# Approximate values from a learned model for real and hypothetical materials

[ML-DFT (r2SCAN)] orthorhombic Li₂ZnSi₂O₆ (Fdd2, orthorhombic), at T = 300 K: isochoric heat capacity = 2.54 MJ/(m³ K)